Predictions of a model fitted to DFT for known or invented materials (not first-principles results)

At the ML-r2SCAN+rVV10 level, orthorhombic Ba₁₅TiO₁₇ (Pmm2) (at 300 K) shows an isotopically pure κ_ph of 1.5 W/m-K. According to ML-r2SCAN+rVV10, the (100) surface of monoclinic Tl₂Mn₃Cl₈ (C2/m) has an ionization potential (IP) of 5.4 eV.